Values estimated by a neural network for known or invented materials

ML-r2SCAN+U run on Ti3MnSb2(PO4)6 in R3, no. 146 finished: estimated change in the smallest direct energy gap per unit volumetric strain = 0.9 eV
ML-r²SCAN run on lanthanum formate in R3m, no. 160 finished: estimated change in the smallest direct energy gap per unit volumetric strain = 0.1 eV
ML-r2SCAN+U run on Sr4PbRuO8 in Cmmm, no. 65 finished: estimated change in the smallest direct energy gap per unit volumetric strain = 0.3 eV
ML-r²SCAN run on Pb2KTiS5 in Cmc21 finished: estimated change in the smallest direct energy gap per unit volumetric strain = 0.9 eV
ML-r²SCAN run on CuErSi2Te5 in Cmc21, no. 36 (remark: 4f levels left out) finished: estimated change in the smallest direct energy gap per unit volumetric strain = 1.1 eV
ML-r2SCAN+rVV10 run on Rb2AsPS4 in P1, no. 1 finished: estimated change in the smallest direct energy gap per unit volumetric strain = 0.8 eV
ML-r²SCAN run on CsNbN2 in Fd-3m, no. 227 finished: estimated change in the smallest direct energy gap per unit volumetric strain = -2.8 eV
ML-r²SCAN run on Cs2Ti6O13 in C2/m finished: estimated change in the smallest direct energy gap per unit volumetric strain = -1.7 eV
ML-r²SCAN run on magnesium molybdate in I41/amd, no. 141 finished: estimated change in the smallest direct energy gap per unit volumetric strain = 0.6 eV
ML-r2SCAN+rVV10 run on BP3BrF18 in P-1, no. 2 finished: estimated change in the smallest direct energy gap per unit volumetric strain = 0.0 eV
ML-r2SCAN+U run on Ba8Mg3CdFe8Cu4F56 in P-1, no. 2 finished: estimated change in the smallest direct energy gap per unit volumetric strain = 0.8 eV
ML-r2SCAN+rVV10 run on Ba2SrTl2As4 in C2/m finished: estimated change in the smallest direct energy gap per unit volumetric strain = 0.2 eV